Estimated by a model fitted to DFT

cubic ZrRu(110)/face-centered cubic Ag(100) junction by ML-r2SCAN+rVV10 → W_sep 2.77 J m⁻²
rock-salt GdSb(100)/TaN(11-20) (P-62m) junction by ML-r2SCAN+rVV10 → W_sep 1.92 J m⁻²